Surrogate-model predictions

At the ML-r2SCAN+rVV10 with HSE06 band edges level, nitrogen replacing sulfur in InAsS₄ [I4̄] (remark: further charges may be stable) shows an ε(-1/0) − Ev of 1.26 eV.
According to ML-r2SCAN+rVV10 with HSE06 band edges, oxygen replacing fluorine in AsSF [P2₁/m] (remark: further charges may be stable) has an ε(-1/0) − Ev of 1.15 eV.
At the ML-r2SCAN with HSE06 band edges level, a zinc-on-sodium antisite defect in ordered K₁.₅Na₁.₅Be₂ZnP₃ [C2/m] (remark: further charges may be stable) shows an ε(-1/0) − Ev of 1.29 eV.
According to ML-r2SCAN with HSE06 band edges, carbon replacing oxygen in La₃YO₆ [R3̄] (remark: further charges may be stable) has an ε(-1/0) − Ev of 3.26 eV.
According to ML-HSE06, iron replacing lithium in LiBaB₃S₆ [Cc] (remark: further charges may be stable) has an ε(-1/0) − Ev of 3.53 eV.
According to ML-r2SCAN+rVV10 with HSE06 band edges, a selenium-on-phosphorus antisite defect in HoPSe₄ [P1̄] (remark: further charges may be stable; 4f levels left out) has an ε(-1/0) − Ev of 1.21 eV.
According to ML-r2SCAN with HSE06 band edges, nitrogen replacing oxygen in Al₂SiO₅ [P1̄] (remark: further charges may be stable) has an ε(-1/0) − Ev of 3.22 eV.
According to ML-HSE06, Li on Mg's site in MgS [P63mc] (remark: further charges may be stable) has an ε(-1/0) − Ev of 0.89 eV.
At the ML-HSE06 level, tellurium replacing iodine in DyBi₂O₄I [P4/mmm] (remark: further charges may be stable; 4f levels left out) shows an ε(-1/0) − Ev of 1.10 eV.
At the ML-r2SCAN with HSE06 band edges level, bromine replacing oxygen in Ag₂CdO₄ [I4₁/a] (remark: further charges may be stable) shows an ε(-1/0) − Ev of 2.09 eV.
According to ML-r2SCAN with HSE06 band edges, carbon replacing oxygen in LaCuO₂ [R3̄m] (remark: further charges may be stable) has an ε(-1/0) − Ev of 2.45 eV.
At the ML-HSE06 level, an arsenic-on-sodium antisite defect in Na₈Sr₇GeAs₈ [Imm2] (remark: further charges may be stable) shows an ε(-1/0) − Ev of 1.04 eV.